Learned estimates of DFT results for possibly hypothetical materials (not calculations):

With ML-r2SCAN+rVV10 with HSE06 band edges, we obtain for the Cu2SiS3(010)/AgAlTe2(101) heterointerface a valence offset (film less substrate) of -0.16 eV.
With ML-r2SCAN+rVV10 with HSE06 band edges, we obtain for F-43m InAs(111)A on Fd-3m La2Zr2O7(110) a valence offset (film less substrate) of 3.26 eV.
With ML-r2SCAN+rVV10 with HSE06 band edges, we obtain for the La2Si2O7(011)/Ba5Ta4O15(0001) heterointerface a valence offset (film less substrate) of 0.29 eV.
Calculations on P21/c La2Si2O7(011) on I4mm BaSrTi2O6(110) [perovskite (100)] with ML-r2SCAN+rVV10 with HSE06 band edges yield a valence offset (film less substrate) of -0.37 eV.
Calculations on the SrSnO3(010)/Cu3VS4(110) heterointerface with ML-r2SCAN+rVV10 with HSE06 band edges yield a valence offset (film less substrate) of -1.74 eV.
With ML-r2SCAN+rVV10 with HSE06 band edges, we obtain for P-4m2 InGaAs2(100) [zincblende (110)] on I-42d CuGaS2(101) a valence offset (film less substrate) of 0.58 eV.
With ML-r2SCAN+rVV10 with HSE06 band edges, we obtain for the orthorhombic perovskite BaTiO3(100)/Cu2ZnSnS4(100) heterointerface a valence offset (film less substrate) of -0.76 eV.
With ML-r2SCAN+rVV10 with HSE06 band edges, we obtain for the KTbS2(0001)/CaBr2(100) heterointerface (remark: 4f levels left out) a valence offset (film less substrate) of 4.99 eV.
Calculations on the GdNbO4(110)/GdTaO4(001) heterointerface with ML-r2SCAN+rVV10 with HSE06 band edges (remark: 4f levels left out) yield a valence offset (film less substrate) of 0.61 eV.
With ML-r2SCAN+rVV10 with HSE06 band edges, we obtain for the B6As(10-11)/Ca4As2O(001) heterointerface a valence offset (film less substrate) of -0.75 eV.
With ML-r2SCAN+rVV10 with HSE06 band edges, we obtain for the YTaO4(010)/Sb2TeSe2(0001) heterointerface a valence offset (film less substrate) of -3.53 eV.
With ML-r2SCAN+rVV10 with HSE06 band edges, we obtain for the BaAgSb(10-12)/BaO2H2(001) heterointerface, lattice match 2 a valence offset (film less substrate) of 4.34 eV.
With ML-r2SCAN+rVV10 with HSE06 band edges, we obtain for the PtGeSe(010)/rhombohedral BaTiO3(11-20) heterointerface a valence offset (film less substrate) of 1.87 eV.
Calculations on the Mg2Si(111)/Mg3NF3(100) heterointerface with ML-r2SCAN+rVV10 with HSE06 band edges yield a valence offset (film less substrate) of 3.29 eV.
Calculations on I4/mmm Li2CN2(101) on Fd-3m Ge(110) with ML-r2SCAN+rVV10 with HSE06 band edges yield a valence offset (film less substrate) of -2.23 eV.
Calculations on the SrCl2(111)/BeGa2(001) (Fddd) heterointerface, lattice match 2 with ML-r2SCAN+rVV10 with HSE06 band edges yield a valence offset (film less substrate) of -3.25 eV.
With ML-r2SCAN+rVV10 with HSE06 band edges, we obtain for the GaP(110)/BiPO4(10-10) heterointerface a valence offset (film less substrate) of 2.73 eV.
With ML-r2SCAN+rVV10 with HSE06 band edges, we obtain for the MgI2(0001)/TiO2(110) (P42/mnm) heterointerface a valence offset (film less substrate) of 1.43 eV.
With ML-r2SCAN+rVV10 with HSE06 band edges, we obtain for P31c Si3N4(10-10) on P63/mmc BaNiO3(10-10) a valence offset (film less substrate) of 1.56 eV.
Calculations on the FeSe2(010)/InGaP2(112) [zincblende (110)] heterointerface with ML-r2SCAN+rVV10 with HSE06 band edges yield a valence offset (film less substrate) of 0.21 eV.
Calculations on the Cr2O3(0001)/cubic HfO2(111) heterointerface with ML-r2SCAN+rVV10 with HSE06 band edges yield a valence offset (film less substrate) of 1.30 eV.
Calculations on the CsAuCl3(001)/MgO2H2(0001) heterointerface with ML-r2SCAN+rVV10 with HSE06 band edges yield a valence offset (film less substrate) of 0.77 eV.
Calculations on the ZnGeN2(010)/MgB7(001) heterointerface with ML-r2SCAN+rVV10 with HSE06 band edges yield a valence offset (film less substrate) of -1.23 eV.
With ML-r2SCAN+rVV10 with HSE06 band edges, we obtain for the Ba3P2O8(0001)/SiSe2(100) heterointerface a valence offset (film less substrate) of 0.68 eV.